Approximate values from a learned model for materials that may not exist (not first-principles results)

We ran ML-r2SCAN meta-GGA on Au6W3AgNb2 [Cmmm, orthorhombic] and found that its reflectance dip wavelength is 488 nm.
We ran ML-r2SCAN meta-GGA on Ba2Y5Fe3Rh5 [Cmcm] and found that its spectral reflectance R(λ) at 650 nm is 51.7 %.
We ran ML-r²SCAN + SOC on YBaAgBr6 [P-31c, trigonal] and found that its r2SCAN-calculated gap including spin-orbit effects is 3.74 eV.
We ran ML-r²SCAN+rVV10 shifted to the HSE06 gap on NaCs2N [P63/mmc, hexagonal] and found that its Δn(589 nm) is 0.35.